Machine-learning estimates, not calculations

[estimated HSE06] rhombohedral LaAlO3, F substituting for O directly beside an extra Fe atom between lattice sites: binding energy for all-neutral constituents = 0.24 eV
[estimated HSE06] monoclinic ZrO2, complex of the Be-on-Zr substitution and one Sc atom in place of a host Zr atom at nearest-neighbour separation: pair binding energy for a Fermi level at the conduction band's bottom = -0.19 eV
[surrogate HSE06] silicon, Mo replacing a Si atom beside a Ge atom occupying a Si site: binding energy when E_F lies at the valence band's top = 0.13 eV
[surrogate HSE06] quartz-type GeO2, nearest-neighbour pair of one Zn atom in place of a host Ge atom and Sb on the Ge sublattice: binding energy (positive if they attract) (Sb_Ge(+1) + Zn_Ge(0) → Sb_Ge–Zn_Ge(+1)) = 0.44 eV
[estimated HSE06] wurtzite AlN, Ni_i interstitial beside an extra, interstitial H atom: association energy for H_i(+1) + Ni_i(+2) → H_i–Ni_i(+3) = -1.14 eV
[ML-HSE06] Hf0.5Zr0.5O2 in hafnia's polar orthorhombic form, with Hf and Zr in alternate (001) planes, F_O-F_i complex: pair binding energy at total charge -2 = 0.66 eV
[surrogate HSE06] wurtzite ZnO, interstitial Ni immediately neighbouring Na at an interstitial site: binding energy (positive if they attract) (Fermi level at the conduction band's bottom) = 0.1 eV
[ML-estimated HSE06] β-Ga2O3, Al on Ga's site next to Ta on Ga's site: pair binding energy for a Fermi level at the host's own trapped hole's level = 0.03 eV
[ML-predicted HSE06] monoclinic HfO2 in P21/c, La_Hf-O_i complex: binding energy (positive if they attract) (La_Hf(-1) + O_i(+2) → La_Hf–O_i(+1)) = 1.25 eV
[ML-HSE06] α-quartz SiO2 in P3221, P on the Si site paired with a Na atom at an interstitial site: neutral binding energy = 3.72 eV
[surrogate HSE06] rutile TiO2, Sb occupying one Ti site paired with the Ti monovacancy at nearest-neighbour distance: binding energy in the neutral charge state = 1.87 eV
[ML-HSE06] HfSiO4 in I41/amd, single Co interstitial directly beside Nb at a site normally held by Hf: binding energy (positive if they attract) (Nb_Hf(-1) + Co_i(+1) → Nb_Hf–Co_i(0)) = 1.22 eV
[estimated HSE06] bixbyite Y2O3, C replacing an O atom next to a H interstitial: binding energy (positive if they attract) (between neutral defects) = 3.69 eV
[estimated HSE06] InGaZnO4 in P2/m, B on Zn's site next to Mn on Zn's site, an ordered alloy: fixed-charge binding energy for B_Zn(+1) + Mn_Zn(+2) → B_Zn–Mn_Zn(+3) = -0.25 eV
[ML-HSE06] hexagonal La2O3 in P-3m1, complex of arsenic replacing a lanthanum atom and a missing oxygen atom: binding energy associated with As_La(-2) + v_O(0) → As_La–v_O(-2) = 1.46 eV
[ML-HSE06] wurtzite GaN in P63mc, Cd on Ga's site next to Y on Ga's site: complex binding energy, Cd_Ga(+1) + Y_Ga(0) → Cd_Ga–Y_Ga(+1) = 0.05 eV
[surrogate HSE06] 3C-SiC in F-43m, substitutional Be on the Si site next to an interstitial N atom: binding energy for Be_Si(-1) + N_i(0) → Be_Si–N_i(-1) = 2.39 eV
[surrogate HSE06] α-Al2O3, La occupying one Al site paired with an interstitial Ni atom at nearest-neighbour distance: fixed-charge binding energy (q = +3) = 0.56 eV
[ML-predicted HSE06] zinc-blende InP, As atom occupying an In site next to O replacing a P atom: energy released by the reaction As_In(0) + O_P(0) + e⁻ → As_In–O_P(-1) = 1.22 eV
[ML-HSE06] zinc-blende BAs, nearest-neighbor pair of substitutional S on the As sublattice and substitutional Ca on the B sublattice: complex binding energy with E_F at the valence band's top = 0.94 eV
[ML-HSE06] bixbyite In2O3, interstitial F atom and the In interstitial side by side: binding energy with the Fermi level at mid-gap = 1.51 eV
[ML-estimated HSE06] β-Si3N4 in P63/m, nearest-neighbour pair of Si substituting for N and a single Nb atom replacing Si: binding energy (positive if they attract) (Nb_Si(+1) + Si_N(-1) → Nb_Si–Si_N(0)) = 1.76 eV
[ML-HSE06] bixbyite Sc2O3, Mn_i-Sc_i complex: association energy for Mn_i(0) + Sc_i(+2) → Mn_i–Sc_i(+2) = 0.85 eV
[ML-predicted HSE06] rutile SnO2 in P42/mnm, Sb on Sn's site next to Zr on Sn's site: complex binding energy for total charge +1 = 0.08 eV